1. HfNb(PO4)3 (R3c): ML-r2SCAN total (electronic + ionic) dielectric constant 10.1
2. intermetallic ScAu3 (Pmmn): ML-r²SCAN, from the Fermi surface average unscreened plasma frequency 4.79 eV
3. Zr5MnSb2 (zirconium manganese antimonide) (I4/mcm): ML-r2SCAN predicted band gap 0.00 eV
4. a-Hf0.8Sr0.2O1.158N0.428: ML-r²SCAN+rVV10 (remark: a learned potential made the glass) ρ 8.57 g/cm^3
5. Ca2PtSnO6 (P21/c), Fe on Sn's site: ML-HSE06 (remark: further charges may be stable) (0/1−) thermodynamic transition level above the valence band edge 0.61 eV
6. YSi3N5 (P212121), Mg(Y), at the chemical potential limit most favorable to the defect: ML-r²SCAN with HSE06 band edges (remark: further charges may be stable) energy of defect formation with the Fermi level at the gap centre 1.53 eV
7. Ca6Mg3Sb4As2 (P21/m), V(As): ML-DD-RSH-CAM (remark: further charges may be stable) (0/1−) thermodynamic transition level above the valence band edge 1.53 eV
8. Cs2RbAg3P2 (cesium rubidium silver phosphide) (R-3m), (11-20) surface, from the bulk band edges: ML-r2SCAN E_vac − E_VBM 2.79 eV
9. Fe51Co25Ta16B8 metallic glass: ML-r2SCAN (remark: a learned potential made the glass; the modulus is about 15% above a fully relaxed glass's) tensile modulus 159 GPa
10. intermetallic FeNiPd (I4mm), interstitial Ni diffusion, path: the easiest: ML-r²SCAN on a learned potential's paths migration barrier Em 0.31 eV
11. interface of SrSnO3 with NaTaO3, coherently strained to (001)-oriented KNbO3: an ML model of a dielectric-dependent hybrid with spin–orbit coupling (remark: this method failed a lab check) valence band lineup (SrSnO3 measured from NaTaO3) -0.48 eV
12. intermetallic NbHf3 (I4/mmm): ML-r2SCAN rigidity modulus 48.5 GPa
13. germanium selenide (Pmna), V(Se)⁰, Se-rich: ML-r2SCAN energy of formation 2.31 eV
14. a-Ge29Si9Te50Se12: ML-r²SCAN+rVV10 (remark: a learned potential made the glass) energy of formation -0.01 eV/atom
15. Ru3Tl/a-Al2O3 interface, interfacial oxygen 4.5 nm⁻²: ML-r2SCAN (remark: a learned potential made the glass; this method failed a lab check) effective metal work function 5.18 eV
16. thorium monoselenide (P4/nmm): ML-r2SCAN predicted band gap 0.00 eV